Properties predicted by machine learning for known or invented materials.

Calculations on Pt3Bi deposited on Al2O3, with 7 O/nm² at the interface with ML-r²SCAN (remark: a learned potential made the glass) yield a work of adhesion W_ad for rigid separation of 1.8 J/m^2.